Surrogate-model predictions

I4/mcm V5Si3(100)/P63/mmc Hf(10-10) junction / ML-r2SCAN+rVV10 / W_sep 4.31 J/m²
N-terminated Ti3AlN(001)/CuAu(101) interface / ML-r2SCAN+rVV10 (remark: this method has passed no lab check, and failed one on pairs that react) / W_sep 2.47 J/m²
P63mc MoN(10-10) on Pnnm PtGe2(110) / ML-r2SCAN+rVV10 / W_sep 1.91 J/m²
tetragonal zirconia-structured HfO2(101)/La(111) interface / ML-r2SCAN+rVV10 (remark: this method failed a lab check: a work of adhesion's change between two substrates) / W_sep 1.45 J/m²
P42/mnm TaO2(110)/P212121 Ag2SiO3(010) junction / ML-r2SCAN+rVV10 (remark: this method failed a lab check: work of separation) / W_sep 1.66 J/m²
Fm-3m ZrO2(111) on P63/m Ba4Ta2O9(0001) / ML-r2SCAN+rVV10 / W_sep 0.4 J/m²
BeO(11−20)/Mo(110) interface / ML-r2SCAN+rVV10 (remark: this method failed a lab check: a work of adhesion's change between two substrates) / W_sep 1.31 J/m²
Pm-3m ZrIr3(100)/P63/mmc V2AlC(0001) junction / ML-r2SCAN+rVV10 / W_sep 6.34 J/m²
RuAl(110) on LaInO3(100) (orthorhombic perovskite structure) / ML-r2SCAN+rVV10 (remark: this method failed a lab check: a work of adhesion's change between two substrates) / W_sep 2.18 J/m²
Pa-3 CuS2(110)/P4/mmm MnGa(001) junction / ML-r2SCAN+rVV10 / W_sep 3.52 J/m²
Pm-3m TbZn(100)/Pm-3m SrMg(100) junction / ML-r2SCAN+rVV10 / W_sep 1.74 J/m²
Cmcm InBr(010)/Fm-3m CaS(100) junction / ML-r2SCAN+rVV10 / W_sep 0.38 J/m²
Fm-3m Al(110)/Pnma LaAsTe(001) junction / ML-r2SCAN+rVV10 (remark: this method failed a lab check: work of separation) / W_sep 0.99 J/m²
P4mm BaTiO3(100)/F-43m TiPtGe(100) junction / ML-r2SCAN+rVV10 / W_sep 1.8 J/m²
P-4m2 AlInAs2(001) [zincblende (100)]/Pm-3m CsBr(110) junction / ML-r2SCAN+rVV10 / W_sep 0.37 J/m²
Hf-terminated HfB2(0001)/Al3Sc(111) interface / ML-r2SCAN+rVV10 (remark: this method has passed no lab check, and failed one on pairs that react) / W_sep 3.65 J/m²
Pm-3m NdHg(100)/Pnma IrSi(011) junction / ML-r2SCAN+rVV10 / W_sep 3.25 J/m²
Pbcn BiVO4(010)/R-3c RhF3(01-12) junction / ML-r2SCAN+rVV10 / W_sep 1.54 J/m²
Fm-3m Pt(111)/P-6m2 WN(0001) junction / ML-r2SCAN+rVV10 / W_sep 6.97 J/m²
Pm-3m MgAu(110)/P6422 TaSi2(10-11) junction / ML-r2SCAN+rVV10 / W_sep 2.09 J/m²
Pm-3m TmIn3(100) on Fm-3m LaN(100) / ML-r2SCAN+rVV10 (remark: this method failed a lab check: work of separation) / W_sep 1.28 J/m²
P63/mmc MoS2(0001) on Fm-3m Be2C(111) / ML-r2SCAN+rVV10 / W_sep 0.97 J/m²
P-6m2 WC(10-11) on Fd-3m LiGa(111) / ML-r2SCAN+rVV10 / W_sep 2.49 J/m²
P21/m TaSe3(001)/I4/m Ba2CaWO6(112) junction / ML-r2SCAN+rVV10 (remark: this method failed a lab check: work of separation) / W_sep 0.61 J/m²
TiB(101)/Mo(110) interface / ML-r2SCAN+rVV10 (remark: this method has passed no lab check, and failed one on pairs that react) / W_sep 4.3 J/m²
Pm-3m Ti3AlC(100) on C2/m Lu2Si2O7(110) / ML-r2SCAN+rVV10 (remark: this method failed a lab check: work of separation) / W_sep 1.4 J/m²
P-3m1 ZrTe2(0001)/C2/m HgCdO2(100) junction / ML-r2SCAN+rVV10 (remark: this method failed a lab check: work of separation) / W_sep 0.44 J/m²
K(110) on Sr-ended SrHfO3(010) (orthorhombic perovskite structure) / ML-r2SCAN+rVV10 (remark: this method failed a lab check: a work of adhesion's change between two substrates) / W_sep 0.36 J/m²
P6/mmm MgB2(10-10) on Fm-3m Rh2P(110) / ML-r2SCAN+rVV10 / W_sep 3.55 J/m²
Pnma ZrGe(001)/Cmcm La3TaO7(110) junction / ML-r2SCAN+rVV10 (remark: this method failed a lab check: work of separation) / W_sep 2.09 J/m²
Pm-3m LuMg(100) on I-42d CuBSe2(101) / ML-r2SCAN+rVV10 (remark: this method failed a lab check: work of separation) / W_sep 2.69 J/m²
Fm-3m LaSe(100) on P4/mmm NbIr(110) / ML-r2SCAN+rVV10 / W_sep 2.31 J/m²